Machine-learning estimates, not calculations

ML-estimated r2SCAN+rVV10 predicts that the DyH2(110) [Fm-3m]/NdAlO3(10-11) [R-3c] interface (remark: this method failed a lab check: work of separation) has a work of separation of 1.43 J/m².

ML-estimated r2SCAN+rVV10 gives the Co2AlSi2(11-20) [P-3m1]/Ba2OTe(001) [P4/nmm] interface (remark: this method failed a lab check: work of separation) a work of separation of 0.61 J/m².

ML-estimated r2SCAN+rVV10 gives the V3Sb(110) [Pm-3n]/Na(110) [Im-3m] interface a work of separation of 1.25 J/m².

ML-estimated r2SCAN+rVV10 predicts that P-3m1 Zr5Te6(10-10) on Pnma CaH2(001) (remark: this method failed a lab check: work of separation) has a work of separation of 0.55 J/m².

ML-estimated r2SCAN+rVV10 predicts that the YSi(010) [Cmcm]/FeRh(100) [Pm-3m] interface has a work of separation of 2.91 J/m².

ML-estimated r2SCAN+rVV10 predicts that Ca(111) on NaTaO3(010) (orthorhombic perovskite structure) (remark: this method failed a lab check: a work of adhesion's change between two substrates) has a work of separation of 1.07 J/m².

ML-estimated r2SCAN+rVV10 predicts that P63/mmc Ru(10-10) on Fm-3m ThGe(100) has a work of separation of 3.98 J/m².

ML-estimated r2SCAN+rVV10 predicts that the CoF2(110) [P42/mnm]/GeO2(10-10) [P3121] interface has a work of separation of 1.31 J/m².

ML-estimated r2SCAN+rVV10 gives the SrHCl(001) [P4/nmm]/BiSe2(100) [C2/m] interface a work of separation of 0.38 J/m².

ML-estimated r2SCAN+rVV10 predicts that the Cs2PbCl6(111) [Fm-3m]/Sb2Te3(0001) [R-3m] interface has a work of separation of 0.24 J/m².

ML-estimated r2SCAN+rVV10 predicts that the Nb4N5(001) [I4/m]/CdS(11-20) [P63mc] interface (remark: this method failed a lab check: work of separation) has a work of separation of 1.06 J/m².

ML-estimated r2SCAN+rVV10 predicts that the CaAg(111) [Cmcm]/Th3P4(110) [I-43d] interface (remark: this method failed a lab check: work of separation) has a work of separation of 1.54 J/m².

ML-estimated r2SCAN+rVV10 gives the ScRh3(111) [Pm-3m]/Ta2N(10-10) [P-31m] interface a work of separation of 4.45 J/m².

ML-estimated r2SCAN+rVV10 predicts that the La(0001) [P63/mmc]/K2Se(111) [Fm-3m] interface (remark: this method failed a lab check: work of separation) has a work of separation of 0.45 J/m².

ML-estimated r2SCAN+rVV10 predicts that the NbO(100) [Pm-3m]/Rb2P3(111) [Fmmm] interface (remark: this method failed a lab check: work of separation) has a work of separation of 1.14 J/m².

ML-estimated r2SCAN+rVV10 predicts that Pbcn Mo2C(101) on I4/mmm Cs2HgO2(110) (remark: this method failed a lab check: work of separation) has a work of separation of 1.39 J/m².